Machine-learning estimates, not calculations

At the ML-r²SCAN+rVV10 level, Fm-3m Co(111) on Pm-3m CuAu3(100) shows an ideal work of separation (W_sep) of 3.44 J/m2.
According to ML-r²SCAN+rVV10, Cmcm HfGe2(010) on Im-3m Na(100) has an ideal work of separation (W_sep) of 1.21 J/m2.
At the ML-r²SCAN+rVV10 level, Ho (10-11) on NaAlF4 (010) (remark: this method failed a lab check: work of separation) shows an ideal work of separation (W_sep) of 0.52 J/m2.
According to ML-r²SCAN+rVV10, hexagonal Co (10-10) on Ni (100) has an ideal work of separation (W_sep) of 4.45 J/m2.
At the ML-r²SCAN+rVV10 level, LaCu2 (10-10) on Hf2Te (001) shows an ideal work of separation (W_sep) of 1.63 J/m2.
At the ML-r²SCAN+rVV10 level, Ir2P (100) on VIr3 (100) shows an ideal work of separation (W_sep) of 8.06 J/m2.
At the ML-r²SCAN+rVV10 level, NbP (103) on Tb2O2Te (101) (remark: this method failed a lab check: work of separation) shows an ideal work of separation (W_sep) of 1.11 J/m2.
According to ML-r²SCAN+rVV10, R-3m CsICl2(10-11) on P3221 SiO2(10-10) has an ideal work of separation (W_sep) of 1.15 J/m2.
At the ML-r²SCAN+rVV10 level, Ca2SnO4 (010) on CuScO2 (10-10) shows an ideal work of separation (W_sep) of 1.5 J/m2.
At the ML-r²SCAN+rVV10 level, LaCu2 (10-10) on YCuS2 (001) (remark: this method failed a lab check: work of separation) shows an ideal work of separation (W_sep) of 1.32 J/m2.
At the ML-r²SCAN+rVV10 level, I41/a SrWO4(001) on P63mc ZnO(11-20) shows an ideal work of separation (W_sep) of 1.32 J/m2.
According to ML-r²SCAN+rVV10, CaAg (010) on HfS2 (0001) (remark: this method failed a lab check: work of separation) has an ideal work of separation (W_sep) of 1.28 J/m2.